# Estimates from a network trained on simulations for real and hypothetical materials (not simulated directly)

At the ML-r2SCAN+rVV10 level, Ni (111) on an anti-CdI2-type Nb2C (0001) substrate (remark: this method failed a lab check) shows a metal–substrate work of adhesion Wa (not exceeding 2σ_metal) of 4.9 J/m2.